Note: every value here is a machine-learned estimate of the named method's result; none was calculated or measured. Some random noise has been added.

The predicted segregation energy (final minus initial energy as the dopant leaves the semiconductor interior for the best interface site) for Al occupying one Ge site located at the Ge (110)/ScB12 boundary (remark: an idealized interface), using ML-DFT (r2SCAN), is -0.63 eV.
Entry for interstitial H at the interface between Gd3Si5 and Ge (111) (remark: an idealized interface): ML-DFT (r2SCAN) segregation energy = about -1.55 eV.
Applied to the Au interstitial at the interface of Nb3Pt (relaxed from COD 1538015) on Si (110) (remark: an idealized interface), ML-DFT (r2SCAN) gives the segregation energy per atom (most stable interface position minus a position inside the semiconductor) as -2.71 eV.
In the ML-DFT (r2SCAN) description of the Pd3B/Si (001) heterointerface hosting the S-on-Si substitution (remark: an idealized interface), the interfacial segregation energy (energy at the preferred interface site, taking the semiconductor interior as zero) is -2.1 eV.
